Estimated by a model fitted to DFT

One In atom in place of a host Hf atom as a nearest neighbour of a single B atom replacing Hf in monoclinic HfO2 was studied in estimated HSE06 (remark: shallow levels aren't counted), where its CBM-referenced depth of ε(-3/-4) equals 0.08 eV.
The nearest-neighbour configuration of Re at a site normally held by In and a single Y atom replacing Ga in crystalline InGaZnO4, with Ga and Zn ordered in rows was studied in ML-HSE06 (remark: shallow levels aren't counted), where its transition level below conduction band (+4/+3) equals 1.87 eV.
An As_N substitution paired with a S_N substitution in wurtzite AlN was studied in estimated HSE06 (remark: shallow levels aren't counted), where its depth of the +2/+1 level below the CBM equals 4.62 eV.
The 1NN complex of a single Nb atom replacing Zr with substitutional Se on the O site in monoclinic ZrO2 was studied in ML-predicted HSE06 (remark: shallow levels aren't counted), where its ε(+3/+1) measured down from the conduction band edge equals 3.75 eV.
The nearest-neighbour configuration of La substituting for B and Be at a site normally held by B in c-BN was studied in ML-estimated HSE06 (remark: shallow levels aren't counted), where its charge transition level (0/-1) below the conduction band minimum equals 3.93 eV.